A fitted model's guesses

According to ML-r²SCAN, Rh₅Ca₂Ga₄ (space group C2/m, no. 12) has an estimated electronic band gap of 0.00 eV.